Q: What does ML-r²SCAN + SOC give for C10H10ClN3O2S in P-1?
A: The r2SCAN gap with the coupling is 3.3 eV.